Surrogate-model predictions

Calculations on hexagonal Tm(10-11) grown on hexagonal MoTe2(0001) with surrogate r2SCAN+rVV10 (remark: this method failed a lab check: work of separation) yield a separation work of 1.83 J/m².